Surrogate-model predictions for possibly hypothetical materials (not simulated directly)

ML-r²SCAN gives K2ScMn3O9(11-20) [P-3m1] a surface energy σ of 0.9 J m-2.